compound, symmetry, theory, negative of the ratio of the real to the imaginary part of the permittivity at 633 nm
As2CrSn2, "Pmmn, #59", ML-DFT (r2SCAN), 0.0
NbFe2Au7, P4/nmm, ML-DFT (r2SCAN), 0.5
YMg4, I4/m, ML-DFT (r2SCAN), 0.6
Ir2Co2La8Ca5, "Cmmm, #65", ML-DFT (r2SCAN), 0.3